Machine-learning estimates, not calculations

Formula; Space group; System; Method; Remark; Result
BN; F-43m; Hf on B's site next to Mg on B's site; estimated HSE06 hybrid DFT; -; E_bind for p-type limit, EF = Ev (positive if bound) 0.65 eV
AlN; -; (Ge_Al + La_Al) complex; ML-HSE06 hybrid DFT; -; E_bind for EF = Ev + Eg/2 (positive if bound) 0.13 eV
Si; -; (Cu_Si + Te_Si) complex; ML-predicted HSE06 hybrid DFT; -; E_bind for Cu_Si[−] + Te_Si[2+] -> (Cu_Si–Te_Si)[+] (positive if bound) 1.74 eV
baddeleyite-type HfO2; -; (As_O + Be_Hf) complex; surrogate HSE06 hybrid DFT; shallow levels aren't counted; (+/−) charge transition level above the VBM 3.05 eV
molybdenite (MoS2); #194; (P_S + Sr_Mo) complex; estimated HSE06 hybrid DFT; -; E_bind for p-type limit, EF = Ev (positive if bound) 1.24 eV
GaN; -; Ru_i migration, q = +3; ML-r2SCAN meta-GGA; -; migration barrier 1.92 eV
zincblende ZnS; #216; complex of Ag at the Zn position and an interstitial vanadium atom; surrogate HSE06 hybrid DFT; shallow levels aren't counted; (+/0) charge transition level above the VBM 1.82 eV
GaP; F-43m; Zr migration by the vacancy mechanism, zinc-blende, on Ga's site, paired with a vacancy of Ga, charge -2; ML-r2SCAN meta-GGA; -; migration barrier 2.14 eV
cubic Y2O3; #206; (C_Y + Sn_Y) complex; ML-HSE06 hybrid DFT; shallow levels aren't counted; (4+/3+) charge transition level above the VBM 0.09 eV
Ge; -; Mn_i migration, q = +2; ML-estimated r2SCAN meta-GGA; -; migration barrier 0.5 eV
tetragonal SrTiO3; #140; (Cu_Ti + Ge_Sr) complex; ML-estimated HSE06 hybrid DFT; shallow levels aren't counted; (−/3−) charge transition level above the VBM 2.48 eV
wurtzite ZnO; P63mc; S on O's site next to interstitial F; ML-predicted HSE06 hybrid DFT; -; E_bind for EF = Ev + Eg/2 (positive if bound) 0.15 eV
HfZrO4; Pc; La on Zr's site next to interstitial F, an ordered alloy; ML-estimated HSE06 hybrid DFT; shallow levels aren't counted; (0/2−) charge transition level below the CBM 4.07 eV
zincblende Si0.5Ge0.5; -; (Cr_Ge + Lu_Si) complex, ordered mixed crystal; ML-predicted HSE06 hybrid DFT; -; E_bind for Cr_Ge[0] + Lu_Si[−] -> (Cr_Ge–Lu_Si)[−] (positive if bound) 0.39 eV
alpha-Al2O3; R-3c; interstitial Cu next to interstitial Cu; ML-HSE06 hybrid DFT; shallow levels aren't counted; (2+/0) charge transition level above the VBM 6.38 eV
La2O3; #164; C–vacancy pair moving on the O sublattice, hexagonal, q = +2; ML-estimated HSE06 hybrid DFT; -; migration barrier 1.22 eV
C; Fd-3m; vacancy of C next to interstitial Cu; ML-predicted HSE06 hybrid DFT; shallow levels aren't counted; (−/2−) charge transition level above the VBM 4.71 eV
Co; #194; S–vacancy pair moving on the Co sublattice, hcp; ML-r2SCAN meta-GGA; -; migration barrier 0.83 eV
α-quartz SiO2; P3221; Li on Si's site next to Li on Si's site; ML-predicted HSE06 hybrid DFT; -; E_bind for Li_Si[−] + Li_Si[−] -> (Li_Si–Li_Si)[2−] (positive if bound) 2.65 eV
cubic CeO2; -; (Ga_Ce + Zn_Ce) complex; ML-predicted HSE06 hybrid DFT; -; E_bind for Ga_Ce[0] + Zn_Ce[0] -> (Ga_Ce–Zn_Ce)[0] (positive if bound) 1 eV
Cu2O; #224; (K_Cu + Ti_Cu) complex; ML-estimated HSE06 hybrid DFT; shallow levels aren't counted; (+/0) charge transition level above the VBM 1.83 eV
monoclinic ZrO2; P21/c; Nb on Zr's site next to Sn on Zr's site; ML-predicted HSE06 hybrid DFT; -; E_bind for EF = Ev + Eg/2 (positive if bound) 0.12 eV
MgO; -; (F_O + Sb_Mg) complex; ML-predicted HSE06 hybrid DFT; shallow levels aren't counted; (4+/3+) charge transition level below the CBM 4.36 eV
SiC; P63mc; Sc migration by the vacancy mechanism, 4H, on Si's site, paired with a vacancy of Si, charge -2; estimated HSE06 hybrid DFT; -; migration barrier 3.74 eV
monoclinic Ga2O3; -; (Fe_Ga + Mo_Ga) complex; surrogate HSE06 hybrid DFT; -; E_bind for neutral pair from neutral constituents (positive if bound) 0.1 eV
ZrSiO4; I41/amd; Cl migration by the vacancy mechanism, zircon-type, on O's site, paired with a vacancy of O, charge +1; ML-predicted r2SCAN meta-GGA; -; migration barrier 4.15 eV
alpha-CaF2; -; (Si_Ca + Mn_i) complex; estimated HSE06 hybrid DFT; shallow levels aren't counted; (0/−) charge transition level above the VBM 7.82 eV
rutile GeO2; #136; (C_O + Sb_Ge) complex; ML-predicted HSE06 hybrid DFT; -; E_bind for neutral pair from neutral constituents (positive if bound) 2.39 eV
cassiterite (SnO2); -; (Nb_Sn + N_i) complex; ML-estimated HSE06 hybrid DFT; -; E_bind for EF = Ev + Eg/2 (positive if bound) 0.07 eV
bixbyite In2O3; -; (Y_In + F_i) complex; ML-HSE06 hybrid DFT; shallow levels aren't counted; (+/0) charge transition level below the CBM 2.44 eV
2H-WS2; P63/mmc; Cl on S's site next to Ti on W's site; ML-HSE06 hybrid DFT; shallow levels aren't counted; (0/−) charge transition level above the VBM 0.16 eV
zinc-blende InP; F-43m; interstitial C next to interstitial O; ML-estimated HSE06 hybrid DFT; shallow levels aren't counted; (+/0) charge transition level above the VBM 0.69 eV